Estimates from a network trained on simulations

When orthorhombic Ge1 O4 Ru1 (space group Cmmm) is calculated with ML-r²SCAN+U, the bulk modulus B is 256 GPa.

We ran ML-r²SCAN+rVV10 on cubic Ba6 F1 P1 Sn2 (space group Fm$\bar{3}$m) and found that its bulk modulus B is 31.7 GPa.

When Na11Ir4O24 (space group Pmm2) is calculated with ML-r²SCAN, the bulk modulus B is 48.0 GPa.

When rhombohedral Al1 O2 Tl1 (space group R$\bar{3}$m) is calculated with ML-r²SCAN+rVV10, the bulk modulus B is 150 GPa.

We ran ML-r²SCAN+rVV10 on monoclinic Ag1 Ga5 S8 (space group P2/m) and found that its bulk modulus B is 44.4 GPa.

We ran ML-r²SCAN+rVV10 on orthorhombic Hg1 Mg2 S2 Se4 Zn3 (space group Cmcm) and found that its bulk modulus B is 60 GPa.

When Sr2BrCl3 (space group C2/m) is calculated with ML-r²SCAN+rVV10, the bulk modulus B is 19.7 GPa.

We ran ML-r²SCAN on CoRh8 (space group I4/mmm) and found that its bulk modulus B is 265 GPa.

We ran ML-r²SCAN+U on NiSc3O6 (space group Ibca) and found that its bulk modulus B is 179 GPa.

When monoclinic B31 Ga1 N32 (space group P2$_1$/c) is calculated with ML-GGA-PBEsol, the bulk modulus B is 136 GPa.

When tetragonal Bi1 Dy5 Ge2 (space group I4/mcm) is calculated with ML-r²SCAN, the bulk modulus B is 66 GPa.

When monoclinic Al4 Au2 K1 Pd14 (space group C2) is calculated with ML-r²SCAN, the bulk modulus B is 111 GPa.